Surrogate-model predictions for real and hypothetical materials (not calculations).

Sn(100) contact to monolayer BiOI by ML-r2SCAN+rVV10 => unrelaxed work of separation 0.30 J/m²
CoSi2(111) contact to monolayer SnO by ML-r2SCAN+rVV10 => unrelaxed work of separation 1.21 J/m²
Hf(0001) contact to monolayer MoSi2N4 by ML-r2SCAN+rVV10 => unrelaxed work of separation 0.38 J/m²
Ti(10-11) contact to monolayer MoSe2 by ML-r2SCAN+rVV10 => unrelaxed work of separation 2.52 J/m²
1T-TaS2 contact to monolayer SnSe2 by ML-r2SCAN+rVV10 => unrelaxed work of separation 0.25 J/m²
Au(110) contact to monolayer BiOI by ML-r2SCAN+rVV10 => unrelaxed work of separation 0.52 J/m²
monolayer MoS2 on Fe(100) by ML-r2SCAN+rVV10 => unrelaxed work of separation 1.57 J/m²
Ni(110) contact to monolayer BiOCl by ML-r2SCAN+rVV10 => unrelaxed work of separation 0.79 J/m²
Ir(100) contact to monolayer Bi2Se3 by ML-r2SCAN+rVV10 => unrelaxed work of separation 3.34 J/m²
monolayer PbI2 on Pd(100) by ML-r2SCAN+rVV10 => unrelaxed work of separation 1.61 J/m²
monolayer phosphorene on VN(100) by ML-r2SCAN+rVV10 => unrelaxed work of separation 0.83 J/m²
Fe(110) contact to monolayer BiOCl by ML-r2SCAN+rVV10 => unrelaxed work of separation 0.65 J/m²
monolayer PtSe2 on ZrC(100) by ML-r2SCAN+rVV10 => unrelaxed work of separation 0.78 J/m²
Pb(100) contact to monolayer MoSe2 by ML-r2SCAN+rVV10 => unrelaxed work of separation 0.38 J/m²
monolayer BiOBr on CoSi2(110) by ML-r2SCAN+rVV10 => unrelaxed work of separation 0.29 J/m²
Os(10-10) contact to monolayer HfSe2 by ML-r2SCAN+rVV10 => unrelaxed work of separation 1.38 J/m²
Os(10-10) contact to monolayer PdSe2 by ML-r2SCAN+rVV10 => unrelaxed work of separation 4.60 J/m²
IrO2(110) contact to monolayer PtTe2 by ML-r2SCAN+rVV10 => unrelaxed work of separation 1.19 J/m²
Nb2CS2 contact to monolayer WSSe (S side down) by ML-r2SCAN+rVV10 => unrelaxed work of separation 0.34 J/m²
monolayer BiOCl on Co(10-10) by ML-r2SCAN+rVV10 => unrelaxed work of separation 0.54 J/m²
Pt3Sn(111) contact to monolayer MoSe2 by ML-r2SCAN+rVV10 => unrelaxed work of separation 0.92 J/m²
monolayer GaSe on TiN(100) by ML-r2SCAN+rVV10 => unrelaxed work of separation 0.59 J/m²
graphite contact to monolayer Bi2Te3 by ML-r2SCAN+rVV10 => unrelaxed work of separation 0.26 J/m²
Au(100) contact to monolayer Bi2Se3 by ML-r2SCAN+rVV10 => unrelaxed work of separation 0.76 J/m²
monolayer Sb2Te3 on Pt3Sn(111) by ML-r2SCAN+rVV10 => unrelaxed work of separation 1.30 J/m²
Au(110) contact to monolayer SnO by ML-r2SCAN+rVV10 => unrelaxed work of separation 1.25 J/m²
monolayer antimonene on CoSi2(111) by ML-r2SCAN+rVV10 => unrelaxed work of separation 0.79 J/m²
PdTe2 contact to monolayer PtS2 by ML-r2SCAN+rVV10 => unrelaxed work of separation 0.27 J/m²
monolayer HfS2 on Ta(111) by ML-r2SCAN+rVV10 => unrelaxed work of separation 2.43 J/m²
monolayer SnSe on Ni(111) by ML-r2SCAN+rVV10 => unrelaxed work of separation 1.70 J/m²
monolayer antimonene on W(110) by ML-r2SCAN+rVV10 => unrelaxed work of separation 1.86 J/m²
Ru(11-20) contact to monolayer antimonene by ML-r2SCAN+rVV10 => unrelaxed work of separation 4.67 J/m²